Surrogate-model predictions

According to ML-r2SCAN+rVV10, a Cu(110) (Fm-3m)/Y4C5(100) (Pbam) stack has a work of separation W_sep of 2 J/m^2.
According to ML-r2SCAN+rVV10, a Ni2In3(0001) (P-3m1)/PdCoO2(0001) (R-3m) stack has a work of separation W_sep of 3.6 J/m^2.
According to ML-r2SCAN+rVV10, Cmc21 Sr2Nb2O7(010) on R-3m KDyS2(10-14) has a work of separation W_sep of 0.8 J/m^2.
At the ML-r2SCAN+rVV10 level, a ZrGe2(001) (Cmcm)/Cd(10-10) (P6_3/mmc) stack shows a work of separation W_sep of 1.4 J/m^2.
At the ML-r2SCAN+rVV10 level, a SrSn(001) (Cmcm)/Cu2ZnSiS4(010) (Pmn2_1) stack (remark: this method failed a lab check: work of separation) shows a work of separation W_sep of 0.8 J/m^2.
At the ML-r2SCAN+rVV10 level, a HoTl(100) (Pm-3m)/Mo5Si3(110) (I4/mcm) stack shows a work of separation W_sep of 3.5 J/m^2.
At the ML-r2SCAN+rVV10 level, a MoSi2(101) (I4/mmm)/Cr(100) (Im-3m) stack shows a work of separation W_sep of 3.6 J/m^2.
According to ML-r2SCAN+rVV10, a HoTl(110) (Pm-3m)/ScGe(111) (Cmcm) stack has a work of separation W_sep of 1.9 J/m^2.